Values estimated by a neural network for materials that may not exist (not calculations).

Compound; Symmetry; Theory; Permittivity at 633 nm (ε1)
Y₂PtAs₂; No. 166; ML-r²SCAN; 6
Sb₂MgIn₅; No. 55; ML-r²SCAN; -24
TaNbV₃Ge; No. 186; ML-r²SCAN; 0
Sc₂Pd₉Sn; No. 123; ML-r²SCAN; 10
TaIr₂; No. 139; ML-r²SCAN; 15
YHfNiGa; No. 99; ML-r²SCAN; 3
SrNiIr₂Ga₄; No. 166; ML-r²SCAN; -5
In₆Ni₄AgAu; No. 227; ML-r²SCAN; -6
CrCu₄SnHg₄P₂₀; No. 129; ML-r²SCAN; 11
La2IrGe3; Pmm2; ML-r²SCAN; 2
CaMg13Zn4Sn2; R3m; ML-r²SCAN; -23
BaSrGdZr₂Ag₄Rh₂; No. 166; ML-r²SCAN; 0
Y₈CTe₃S₃; No. 166; ML-r²SCAN; 0
Pd₂₁Ge₈; No. 88; ML-r2SCAN+rVV10; -4
BaZnFeSi; No. 141; ML-r²SCAN; -1
Nb2WGa2; P4/mbm; ML-r²SCAN; 5
Hf₃Ni₂Zn₉; No. 71; ML-r²SCAN; -4
Ca₂MgGe₅; No. 55; ML-r²SCAN; -17
BaZn₃Ge₂; No. 12; ML-r²SCAN; 7
Ti₅ZnBi₃; No. 193; ML-r²SCAN; 1
Zr₃SnO; No. 63; ML-r²SCAN; 0
Ca₂P₂Pd; No. 12; ML-r²SCAN; 9
Li₃₉MnCoSi₁₂Sn; No. 62; ML-r²SCAN; 7
MnNi₂ON; No. 123; ML-r²SCAN; 3
CaMgZnRh₂; No. 127; ML-r²SCAN; -3
TiBeInRh₃; No. 160; ML-r²SCAN; 9
Nb₃BiSe₈; No. 3; ML-r²SCAN; 10
YFe₆Co₆; No. 71; ML-r²SCAN; -3
Pt₂SbS₆; No. 12; ML-r2SCAN+rVV10; 15
Ba₂MgPt; No. 160; ML-r2SCAN+rVV10; -7
ScHfPt2Ti; I-4m2; ML-r²SCAN; -1
LaZn12; I4/mmm; ML-r²SCAN; -11